Surrogate-model predictions

wurtzite GaN, vacancy on the N sublattice as a nearest neighbour of a single Si atom replacing Ga / ML-estimated HSE06 / energy released by the reaction Si_Ga(+1) + v_N(+1) → Si_Ga–v_N(+2): -0.93 eV
hexagonal La2O3, substitutional Ta on the La sublattice beside substitutional Sc on the La sublattice / estimated HSE06 / binding energy for all-neutral constituents: 0.24 eV
fluorite CeO2, P on O's site next to interstitial Li / ML-estimated HSE06 / binding energy of the pair in charge state +8: -0.5 eV
wurtzite ZnO (P63mc), P on Zn's site next to interstitial Zn / estimated HSE06 / binding energy for E_F pinned at mid-gap: -1.45 eV